Q: What does ML-r2SCAN with HSE06 band edges give for TiSb on Si(001), with segregated B (remark: this method failed a lab check)?
A: The n-SBH is 0.4 eV.

Task: estimate the ML-r2SCAN with HSE06 band edges result for a CuTe/CdTe (110) Schottky junction (remark: this method failed a lab check).
Answer: n-SBH 0.5 eV